To the reader: each result here is what a machine-learned model estimates the named functional would give, not a calculation or measurement. Some random noise has been added.

Method: surrogate HSE06; property: trap binding energy (last interstitial only, all species neutral, positive if trapped); structure: the N interstitial trapped by a single As2V defect in silicon; value: 2.9 eV.
Note that the surrogate r2SCAN relaxed film-substrate work of separation for the Pt(001)/InTaO4(010) (wolframite structure) interface after the addition of 1.3e15 atoms/cm² of B (remark: not checked against measurements) is 1.8 J/m2.
Density functional theory with surrogate HSE06 puts the neutral-state binding energy for the nearest-neighbour pair of Se substituting for Ge and the Ag interstitial in Ge (Fd-3m) at 0.6 eV.
In the surrogate HSE06 description of interstitial Zn immediately neighbouring the H-on-Ge substitution in SiGe (F-43m) (remark: all defects neutral), the pairwise binding energy is about 3.4 eV.
If you need the bulk-to-interface transfer energy (dopant energy at the best interface site minus that in the semiconductor) for substitutional Ga at the plane of contact between Nb2AlC and Ge(110) (remark: an idealized interface), surrogate r2SCAN gives -0.6 eV.
What does surrogate HSE06 give for the pair binding strength (energy by which the neutral pair lies below its separate neutral constituents) of the Te-on-O substitution directly beside an empty O lattice site in Cu2O? 0.4 eV.
Checked the surrogate r2SCAN+rVV10 film-substrate work of separation (including relaxation, with the impurity remaining on the surface where it is more stable) for Mo(110) deposited over C at a dose of 1.1e15 cm^-2 on anti-anatase-type Mo2N(001) (remark: this method has passed no lab check, and failed one on pairs that react) and got about 2.93 J/m².
Evaluating the relaxed work of separation (impurity left on the energetically preferred surface) for Ga(010) in contact with NiSi2(110) (fluorite structure) across an interface containing S at a dose of 8.8e14 cm^-2 (remark: this method has passed no lab check, and failed one on pairs that react) with surrogate r2SCAN+rVV10 gives 0.9 J/m2.
The surrogate HSE06 binding energy (drop in energy from two distant neutral defects to one neutral pair) for the Ti interstitial with one Br atom in place of a host O atom as its nearest neighbour in TiO2 (P42/mnm) is -1.1 eV.
